Surrogate-model predictions

| compound | theory | remark | result |
|---|---|---|---|
| orthorhombic YGe3(021) covered by cubic NiAl(110) | ML-r2SCAN+rVV10 | - | separation work 2.05 J/m2 |
| trigonal SrMg2Bi2(10-11) covered by hexagonal Mo2GaC(10-12) | ML-r2SCAN+rVV10 | this method failed a lab check: work of separation | separation work 1.49 J/m2 |
| tetragonal GeO2(110) covered by hexagonal TiB2(10-12) | ML-r2SCAN+rVV10 | this method failed a lab check: work of separation | separation work 3.82 J/m2 |
| spinel ZnRh2O4(110) covered by tetragonal Mo3B2(201) | ML-r2SCAN+rVV10 | this method failed a lab check: work of separation | separation work 4.02 J/m2 |
| orthorhombic RbO(011) covered by monoclinic Y2Si2O7(110) | ML-r2SCAN+rVV10 | - | separation work 0.57 J/m2 |
| Nowotny–Juza LiZnP(110) covered by 3C-Ag(110) | ML-r2SCAN+rVV10 | this method failed a lab check: work of separation | separation work 1.4 J/m2 |
| hexagonal Mo2GaC(0001) covered by tetragonal PdHg(101) | ML-r2SCAN+rVV10 | - | separation work 3.42 J/m2 |
| orthorhombic BaPd(010) covered by tetragonal Ta4N5(100) | ML-r2SCAN+rVV10 | - | separation work 1.7 J/m2 |
| Pnma PtGe(001) on F-43m TbNiSb(110) | ML-r2SCAN+rVV10 | this method failed a lab check: work of separation | separation work 1.96 J/m2 |
| hexagonal CaAgP(10-10) covered by rhombohedral RbHoS2(0001) | ML-r2SCAN+rVV10 | - | separation work 1.08 J/m2 |
| InSe(0001) [P63/mmc] covered by hexagonal TiSe(10-10) | ML-r2SCAN+rVV10 | this method failed a lab check: work of separation | separation work 0.26 J/m2 |
| rock-salt NiO(100) covered by tetragonal Cu2ZnSnSe4(100) | ML-r2SCAN+rVV10 | - | separation work 0.63 J/m2 |
| I4/mmm ZrAl3(101) on Fm-3m Al(110) | ML-r2SCAN+rVV10 | - | separation work 2.3 J/m2 |
| chalcopyrite MgGeP2(110) covered by tetragonal MoSi2(001) | ML-r2SCAN+rVV10 | this method failed a lab check: work of separation | separation work 1.65 J/m2 |
| trigonal Cs2PtC2(10-10) covered by tetragonal FePt(100) | ML-r2SCAN+rVV10 | this method failed a lab check: work of separation | separation work 0.62 J/m2 |
| monoclinic Ni3Sn4(001) covered by cubic Laves phase YRh2(100) | ML-r2SCAN+rVV10 | - | separation work 2.79 J/m2 |
| tetragonal CuAl2(110) covered by tetragonal MoSi2(001) | ML-r2SCAN+rVV10 | - | separation work 2.28 J/m2 |
| cubic LuRh2(111) covered by cubic ScB12(111) | ML-r2SCAN+rVV10 | - | separation work 5.67 J/m2 |
| tetragonal Hf2Si(101) covered by cubic LuS(100) | ML-r2SCAN+rVV10 | - | separation work 1.83 J/m2 |
| face-centered cubic Pd(100) covered by 3C-Ag(100) | ML-r2SCAN+rVV10 | - | separation work 3.06 J/m2 |
| orthorhombic MgTe2O5(010) covered by ζ-Fe2N-type W2C(101) | ML-r2SCAN+rVV10 | this method failed a lab check: work of separation | separation work 2.46 J/m2 |
| high-temperature BaGeO3(001) covered by monoclinic NbTe2(10-1) | ML-r2SCAN+rVV10 | this method failed a lab check: work of separation | separation work 0.46 J/m2 |
| Pa-3 CuS2(110) on Pnma SrSnO3(001) | ML-r2SCAN+rVV10 | this method failed a lab check: work of separation | separation work 1.31 J/m2 |
| tetragonal CuGaSe2(110) covered by fcc Cu(110) | ML-r2SCAN+rVV10 | this method failed a lab check: work of separation | separation work 1.55 J/m2 |
| post-perovskite CaPtO3(110) covered by orthorhombic Ru2Si(010) | ML-r2SCAN+rVV10 | this method failed a lab check: work of separation | separation work 3.46 J/m2 |
| B2 ThTe(111) covered by tetragonal CoPt(101) | ML-r2SCAN+rVV10 | - | separation work 3.47 J/m2 |
| cubic PbS(100) covered by cubic SrPd2(100) | ML-r2SCAN+rVV10 | this method failed a lab check: work of separation | separation work 1.34 J/m2 |
| CuPd(110) on a Ta-ended TaB2(0001) (aluminium diboride type) substrate | ML-r2SCAN+rVV10 | this method has passed no lab check, and failed one on pairs that react | ideal work of separation (W_sep) 4.85 J/m2 |
| rhombohedral MgTiO3(0001) covered by hexagonal BaAg5(0001) | ML-r2SCAN+rVV10 | this method failed a lab check: work of separation | separation work 1.26 J/m2 |
| Fm-3m Co2MnGe(100) on Cmmm BiTi8O7(010) | ML-r2SCAN+rVV10 | - | separation work 2.95 J/m2 |
| tetragonal Cu2WS4(001) covered by hexagonal Nb5N6(10-10) | ML-r2SCAN+rVV10 | this method failed a lab check: work of separation | separation work 1.41 J/m2 |
| trigonal SrZn2As2(0001) covered by α-Tl(0001) | ML-r2SCAN+rVV10 | this method failed a lab check: work of separation | separation work 0.76 J/m2 |